According to ML-r2SCAN, Sc2CoB6 (space group Pbam, orthorhombic) has a colour CIELAB (L*) of 72.3.